ML estimates for possibly hypothetical materials (not calculations).

We ran ML-PBE0, of the electrons alone, at long wavelengths on monoclinic LiBeAsO₃ (space group P2₁/c) and found that its birefringence magnitude is 0.104. When amorphous Si71Ba29 oxynitride with 18% N is calculated with ML-r2SCAN+rVV10 (remark: a learned potential made the glass), the average cation coordination number is 5.01. We ran ML-r2SCAN on cubic Fe₂AuSb (space group F-43m) and found that its transverse acoustic velocity is 1.41 km s⁻¹. When the (102) surface of tetragonal MgMnTe₂ (space group I-42d) is calculated with ML-r2SCAN+rVV10, the predicted band gap energy at the crystal face is 2.10 eV.